Estimates for ideal, clean interfaces

Calculations on the hcp Er(0001)/Mn5Si3-type Y$_5$Si$_3$(10$\bar{1}$0) interface with ML-predicted r²SCAN+rVV10 yield a work of separation per unit area of 2.56 J/m².
With ML-predicted r²SCAN+rVV10, we obtain for the CsCl-type ThTe(110)/fcc Cu(100) interface a work of separation per unit area of 2.21 J/m².
Calculations on the tetragonal ScVO$_4$(101)/orthorhombic CaZrO$_3$(100) interface with ML-predicted r²SCAN+rVV10 yield a work of separation per unit area of 1.5 J/m².
With ML-predicted r²SCAN+rVV10, we obtain for the monoclinic Ni$_3$Sn$_4$(001)/tetragonal Y$_2$BiO$_2$(001) interface a work of separation per unit area of 2.39 J/m².
With ML-predicted r²SCAN+rVV10, we obtain for the L21 Co$_2$FeAl(110)/tetragonal CrO$_2$(110) interface a work of separation per unit area of 2.06 J/m².
Calculations on the cubic PrB$_6$(111)/fcc Al(111) interface with ML-predicted r²SCAN+rVV10 yield a work of separation per unit area of 1.38 J/m².
Calculations on the Ce(001)/TiSi-terminated Ti$_5$Si$_3$(0001) interface with ML-predicted r²SCAN+rVV10 (remark: this method has passed no lab check, and failed one on pairs that react) yield an interface separation energy of 2.75 J/m².
With ML-predicted r²SCAN+rVV10, we obtain for the orthorhombic Ge$_2$ON$_2$(110)/M'-GdTaO$_4$(001) interface a work of separation per unit area of 2.06 J/m².
With ML-predicted r²SCAN+rVV10, we obtain for the cubic HoTl(100)/η′-Cu$_6$Sn$_5$(001) interface a work of separation per unit area of 2.82 J/m².
With ML-predicted r²SCAN+rVV10, we obtain for Fddd TiGe2(010) on Fm-3m NaBr(100) (remark: this method failed a lab check: work of separation) a work of separation per unit area of 0.32 J/m².
Calculations on the hexagonal Na$_3$As(10$\bar{1}$0)/monoclinic HfS$_3$(001) interface with ML-predicted r²SCAN+rVV10 yield a work of separation per unit area of 0.37 J/m².
Calculations on the bcc Nb(111)/cubic NiAl(111) interface with ML-predicted r²SCAN+rVV10 yield a work of separation per unit area of 3.91 J/m².
Calculations on the β-WP$_2$(021)/cubic Cu$_3$TaS$_4$(100) interface with ML-predicted r²SCAN+rVV10 (remark: this method failed a lab check: work of separation) yield a work of separation per unit area of 0.75 J/m².
Calculations on the orthorhombic PtGe$_2$(110)/rhombohedral Sr$_3$P$_2$O$_8$(01$\bar{1}$2) interface with ML-predicted r²SCAN+rVV10 (remark: this method failed a lab check: work of separation) yield a work of separation per unit area of 0.63 J/m².
Calculations on the cubic NaF(100)/cubic SrO(100) interface with ML-predicted r²SCAN+rVV10 yield a work of separation per unit area of 0.38 J/m².
With ML-predicted r²SCAN+rVV10, we obtain for P-6m2 MoP(10-10) on F-43m GaN(100) (remark: this method failed a lab check: work of separation) a work of separation per unit area of 3.39 J/m².
With ML-predicted r²SCAN+rVV10, we obtain for the C49 ZrSi$_2$(001)/fcc Pt(111) interface a work of separation per unit area of 4.71 J/m².
With ML-predicted r²SCAN+rVV10, we obtain for the cubic SiGe(110)/tetragonal LaOCl(001) interface a work of separation per unit area of 0.24 J/m².
With ML-predicted r²SCAN+rVV10, we obtain for the cubic TmAu(100)/TiSi$_2$(021) [Cmcm] interface a work of separation per unit area of 3.09 J/m².
With ML-predicted r²SCAN+rVV10, we obtain for the hexagonal LaZn$_5$(0001)/cubic Cu$_3$Au(111) interface a work of separation per unit area of 3.03 J/m².
With ML-predicted r²SCAN+rVV10, we obtain for the cubic Ti$_2$C(100)/L12 VIr$_3$(100) interface a work of separation per unit area of 5 J/m².
Calculations on the tetragonal Sn(110)/Cu3Au-type PaIr$_3$(100) interface with ML-predicted r²SCAN+rVV10 yield a work of separation per unit area of 3.72 J/m².
Calculations on the tetragonal Ni$_2$B(110)/cubic V$_3$Sb(100) interface with ML-predicted r²SCAN+rVV10 yield a work of separation per unit area of 4.36 J/m².
With ML-predicted r²SCAN+rVV10, we obtain for the delafossite PtCoO$_2$(01$\bar{1}$2)/hexagonal Ti$_2$AlC(0001) interface a work of separation per unit area of 5.12 J/m².
With ML-predicted r²SCAN+rVV10, we obtain for the hexagonal V$_2$AlC(0001)/anti-ThCr2Si2-type Gd$_2$BiO$_2$(101) interface a work of separation per unit area of 2.7 J/m².
Calculations on the cubic HfRu(110)/tetragonal SnO$_2$(100) interface with ML-predicted r²SCAN+rVV10 (remark: this method failed a lab check: work of separation) yield a work of separation per unit area of 4.54 J/m².
Calculations on the monoclinic Ni$_5$Ge$_3$(100)/tetragonal PbClF(001) interface with ML-predicted r²SCAN+rVV10 (remark: this method failed a lab check: work of separation) yield a work of separation per unit area of 0.74 J/m².
With ML-predicted r²SCAN+rVV10, we obtain for the α-Pt$_2$Si(100)/orthorhombic Ti$_6$Ge$_5$(011) interface a work of separation per unit area of 3.45 J/m².
Calculations on the cubic Pd$_3$Sn(111)/tetragonal Mo$_5$Ge$_3$(101) interface with ML-predicted r²SCAN+rVV10 yield a work of separation per unit area of 3.06 J/m².
Calculations on the L12 HfIr$_3$(110)/orthorhombic Fe$_3$Al$_2$Si$_4$(021) interface with ML-predicted r²SCAN+rVV10 yield a work of separation per unit area of 5 J/m².
Calculations on the B2 TiRe(110)/cubic TiIr$_3$(110) interface with ML-predicted r²SCAN+rVV10 yield a work of separation per unit area of 5.8 J/m².
With ML-predicted r²SCAN+rVV10, we obtain for I-42d ZnCN2(110) on Fm-3m Li2Se(110) a work of separation per unit area of 0.81 J/m².